Estimates, from a fitted model

compound | ML-estimated bulk modulus B [GPa]
Fe1.01S0.27Se0.73 is 36
NaCaMg2Cl7 is 28
Bi0.26Sb1.74Te3 is 38
Sr2YPd2.85Pt0.15S6.85 is 63
TiPtS is 170
CuHgSe2 is 58
CaB2 is 120
NdEu3O is 37